Properties predicted by machine learning (not simulated directly):

We ran ML-r2SCAN+rVV10 on ErMg(100) on top of YCuO2(11-20), coincidence cell 2 (remark: this method failed a lab check) and found that its work of separation (WoS) is 2.43 J/m^2.